Surrogate-model predictions

| crystal | space group | system | functional | remark | result |
|---|---|---|---|---|---|
| monoclinic Ga2O3 | - | Be on Ga's site next to interstitial O | ML-HSE06 | shallow levels aren't counted | +2/+1 ionization level above the VBM 0.53 eV |
| α-Al2O3 | R-3c | nearest-neighbor pair of Se in place of one O atom and Li substituting for Al | ML-predicted HSE06 | shallow levels aren't counted | location of ε(+4/+3) above the valence band edge 0.7 eV |
| h-BN | P63/mmc | Sr_B substitutional defect and a single Cl interstitial side by side | ML-estimated HSE06 | shallow levels aren't counted | energy of the -1/-2 transition above the valence band top 4.84 eV |
| diamond cubic Si | Fd-3m | 1NN complex of Fe on the Si sublattice with the Pd_Si substitutional defect | ML-HSE06 | shallow levels aren't counted | 0/-1 thermodynamic level (from VBM) 0.9 eV |
| zinc-blende InP | - | N-on-P substitution in the first coordination shell of Li substituting for In | ML-HSE06 | shallow levels aren't counted | (0/-1) level measured from the valence band maximum 0.19 eV |
| beta-Si3N4 | P63/m | Hf_Si-Zr_Si pair | estimated HSE06 | shallow levels aren't counted | transition level above valence band (0/-1) 4.07 eV |
| monoclinic HfO2 | P21/c | nearest-neighbor pair of substitutional Re on the Hf sublattice and Ca in place of one Hf atom | ML-estimated HSE06 | shallow levels aren't counted | transition level above valence band (-1/-2) 4.2 eV |
| zinc-blende GaAs | F-43m | Re in place of one Ga atom next to an extra, interstitial Cu atom | estimated HSE06 | shallow levels aren't counted | transition level above valence band (+1/0) 0.93 eV |
| monoclinic ZrO2 | P21/c | nearest-neighbor pair of a Mo atom occupying a Zr site and F on the O site | ML-HSE06 | shallow levels aren't counted | +1/0 ionization level above the VBM 4.2 eV |
| 4H-SiC | P6_3mc, #186 | indium substitutional on carbon complexed with a vanadium substitutional on silicon | surrogate HSE06 | shallow levels aren't counted | trap level E_t − E_v (+/0) 0.93 eV |
| bixbyite In2O3 | Ia-3 | In monovacancy next to Li at an interstitial site | ML-estimated HSE06 | shallow levels aren't counted | +1/-2 level, VBM-referenced 1.52 eV |
| quartz-type GeO2 | - | extra Cu atom between lattice sites and a single Fe interstitial on neighbouring sites | ML-predicted HSE06 | shallow levels aren't counted | position of the +3/+2 level above the VBM 1.39 eV |
| wurtzite GaN | - | Ca on Ga's site next to Hf on Ga's site | ML-HSE06 | shallow levels aren't counted | transition level above valence band (+1/0) 0.15 eV |
| diamond | - | nearest-neighbour pair of the N-on-C substitution and N at an interstitial site | surrogate HSE06 | shallow levels aren't counted | ε(0/-1) above the valence band maximum 4.9 eV |
| α-quartz SiO2 | - | Na on the Si sublattice in the first coordination shell of the Y-on-Si substitution | ML-predicted HSE06 | shallow levels aren't counted | transition level above valence band (-2/-3) 4.74 eV |
| wurtzite AlN | - | As substituting for N next to Hf on the Al site | surrogate HSE06 | shallow levels aren't counted | +1/0 level relative to the VBM 4.57 eV |
| HfZrO4 | Pc | Li on Zr's site next to Mg on Zr's site, an ordered alloy | surrogate HSE06 | shallow levels aren't counted | position of the -3/-5 level above the VBM 2.21 eV |
| rhombohedral LaAlO3 | - | substitutional Be on the Al sublattice paired with Be at a La site | ML-estimated HSE06 | shallow levels aren't counted | energy of the 0/-2 transition above the valence band top 1.13 eV |